# Learned estimates of DFT results for materials that may not exist

Formula  Space group  Case  Method  Remark  Result
amorphous Si$_{0.79}$Mg$_{0.21}$O$_{x}$N$_{y}$ (N/(N+O) = 0.37)  -  -  ML-hybrid DFT (HSE06)  a learned potential made the glass  predicted band gap including tail states 4.40 eV
triclinic Ge$_{2}$MgP$_{2}$Sb$_{4}$Si$_{2}$  P1, No. 1  at a temperature of 300 K  ML-DFT (r2SCAN)  -  κ$_{L}$ (isotopically pure) 7.7 W/(m·K)
monoclinic Bi$_{2}$Ge$_{2}$O$_{7}$  P2$_{1}$/c, No. 14  -  ML-DFT (r2SCAN)  -  high-frequency dielectric constant ε$_{∞}$ 4.23
interface of Hg$_{0.4375}$Zn$_{0.5625}$S$_{0.875}$Te$_{0.125}$ with AlAsP (68.75% P), pseudomorphic on Ge(110)  -  -  ML-HSE06 with spin–orbit coupling  this method failed a lab check  conduction-band edge of AlAs$_{0.3125}$P$_{0.6875}$ above that of Hg$_{0.4375}$Zn$_{0.5625}$S$_{0.875}$Te$_{0.125}$ 0.72 eV